Machine-learning estimates, not calculations

Calculations on a Ge–In defect pair (Ge_In–Inᵢ) in monoclinic InGaZnO₄ [P2/m, no. 10] (atomically ordered alloy) with ML-HSE06 yield a binding energy (positive if they attract) (Ge_In(+1) + In_i(+3) → Ge_In–In_i(+4)) of -0.77 eV.

Calculations on In on Hf's site next to K on Hf's site in monoclinic HfO2 [P21/c] with surrogate HSE06 yield a binding energy (positive if they attract) (In_Hf(0) + K_Hf(+1) → In_Hf–K_Hf(+1)) of 0.68 eV.

Calculations on a Si–Cl defect pair (Si_Ga–Clᵢ) in GaN with estimated HSE06 yield a binding energy (positive if they attract) (Fermi level at the conduction band's bottom) of 0.64 eV.

With ML-HSE06, we obtain for an O–Co defect pair (O_Si–Coᵢ) in zinc-blende Si₀.₅Ge₀.₅ (atomically ordered alloy) a binding energy (positive if they attract) (O_Si(-1) + Co_i(0) → O_Si–Co_i(-1)) of 1.71 eV.

Calculations on an Al–Lu defect pair (Al_Si–Lu_Si) in quartz (SiO₂) [P3₂21, no. 154] with estimated HSE06 yield a binding energy (positive if they attract) (Fermi level at mid-gap) of -1.21 eV.

With surrogate HSE06, we obtain for Iᵢ diffusion in anatase TiO₂ (1- charge state) a migration barrier of 0.9 eV.

Calculations on Nbᵢ diffusion in 3C-SiC (3+ charge state) with ML-estimated r2SCAN yield a migration barrier of 2.31 eV.

Calculations on a Br–Ti defect pair (Br_O–Ti_Sc) in bixbyite Sc₂O₃ with ML-HSE06 (remark: shallow levels aren't counted) yield a transition level above valence band (+4/+2) of 0.14 eV.